Sr₂Ag₃SnSb₄ (space group P4̄m2, No. 115)
functional: ML-r²SCAN+rVV10
intensity reflection coefficient at 450 nm: 50.3 %

Ni₃AuP (space group Cm, No. 8)
functional: ML-r2SCAN
intensity reflection coefficient at 450 nm: 46.7 %

Ni₈P (space group I4/mmm, No. 139)
functional: ML-r2SCAN
intensity reflection coefficient at 450 nm: 61.8 %

MgAgIn₆ (space group Cmmm, No. 65)
functional: ML-r2SCAN
intensity reflection coefficient at 450 nm: 88.1 %

Ca₃Mg₂Ga₅NiGe₂Ir (space group Amm2, No. 38)
functional: ML-r2SCAN
intensity reflection coefficient at 450 nm: 50.8 %

Au₂Ga₂SiO₄ (space group R3̄, No. 148)
functional: ML-r2SCAN
intensity reflection coefficient at 450 nm: 30.1 %

Sr₄LaIn₅ (space group P4/mmm, No. 123)
functional: ML-r2SCAN
intensity reflection coefficient at 450 nm: 59.5 %

W₃Ti₃Sn₂ (space group I4mm, No. 107)
functional: ML-r2SCAN
intensity reflection coefficient at 450 nm: 51.5 %